Surrogate-model predictions for possibly hypothetical materials.

Calculations on the (0001) surface plane of Ca2SbI [R-3m, #166] with ML-r²SCAN+rVV10 yield an ionization potential of 4.53 eV.

Calculations on the (100) surface plane of AlNbMoO6 [Cmmm, #65] with ML-r²SCAN+rVV10 yield an ionization potential of 5.41 eV.

With ML-r²SCAN+U+rVV10, we obtain for the (001) surface plane of K3Mn2Cl7 [I4/mmm, #139] an ionization potential of 5.89 eV.

With ML-r2SCAN, we obtain for the (013) surface plane of Sn2Sb2Te5 [P212121, #19] an ionization potential of 4.81 eV.

Calculations on the (20-1) surface plane of Cs2NiSiTe4 [C2/c, #15] with ML-r²SCAN+rVV10 yield an ionization potential of 3.79 eV.

Calculations on the (0001) surface plane of GeBi2O4 [R-3m, #166] with ML-r2SCAN yield an ionization potential of 4.60 eV.

Calculations on the (010) surface plane of MgCdSi2As4 [Pc, #7] with ML-r2SCAN yield an ionization potential of 5.41 eV.

With ML-r²SCAN+U, we obtain for the (130) surface plane of BaSrYMnNb3O12 [I-4, #82] an ionization potential of 4.74 eV.

Calculations on the (11-21) surface of Ge2P2Te5 [P-3m1] with ML-r²SCAN+rVV10 yield an ionization potential of 4.73 eV.

With ML-r2SCAN, we obtain for the (021) surface plane of InOsO4 [P2/c, #13] an ionization potential of 5.78 eV.

Calculations on the (10-12) surface plane of KY2PaO6 [P-3m1, #164] with ML-r²SCAN+rVV10 yield an ionization potential of 5.10 eV.

With ML-r2SCAN, we obtain for the (010) surface plane of La2In2Ga3BO12 [Pna21, #33] an ionization potential of 6.30 eV.

Calculations on the (100) surface plane of phosphenic fluoride (PO2F) [Pnma, #62] with ML-r²SCAN+rVV10 yield an ionization potential of 9.06 eV.

With ML-r2SCAN, we obtain for the (100) surface of RbNaMn2Cl6 [Pa-3] an ionization potential of 6.26 eV.

With ML-r²SCAN+rVV10, we obtain for the (230) surface plane of MgMnS2 [Pmn21, #31] an ionization potential of 6.04 eV.

With ML-r2SCAN, we obtain for the (110) surface plane of MgGeSe3 [Pbcn, #60] an ionization potential of 6.01 eV.